Estimates, from a fitted model

Columns: ML-estimated Debye temperature θ_D [K]; ML-estimated melting point [K]
LaCaSi3 = 380 1586
monoclinic Na₃O₆SbZn₂ (C2/m, no. 12) = 480 1573
TaSe₁.₅₆S₀.₄₄ = 200 1526
AgAs₃CaK₆ = 200 1017
Zr₀.₉₅Co₀.₀₅Zn₂ = 340 1418
NbSeTi = 330 1961
Bi₃CrNi = 130 819
Sm2S4P = 280 1527
Ge₃MoSm = 300 1607
Fd-3m O0.59Sn0.41 = 290 1140
Bi₁.₆₇Sb₀.₃₃Pt = 200 1072
Na3V11 = 300 1330
tetragonal KNi₂Sn₂ (I4/mmm, no. 139) = 200 1061
V₂Ge₀.₇₅P₀.₂₅O = 490 1777
Mg₂NiO₂P₂Sr₂ = 350 1608
CdCo3C = 420 1336
Ce₃Pt₃Sb₄ = 240 1776
Ge₆Sr = 280 833
HoV = 200 1476
Ni3Mo2S2 = 370 1396
Rb5PB2 = 120 716
CdNiSe2 = 210 1138
La2EuP2 = 230 1894
In₆La₃Se₁₁ = 210 1320
Mg3Co2Ge7 = 350 995
Bi₂Ni₂O₄Se₂Y = 250 1384
Ti₁.₁₁Ni₂Sn₁.₈₉ = 330 1404
Al7Mo3 = 580 1896
LiHfGa2Co = 320 1296
Bi₂Rh₃S₀.₅O₁.₅ = 210 1286
orthorhombic Ba₀.₄Cd₀.₆VO₃ (Pnma, no. 62) = 380 1671
Ba₃Ru₁.₆Ir₀.₄O₇ = 320 1720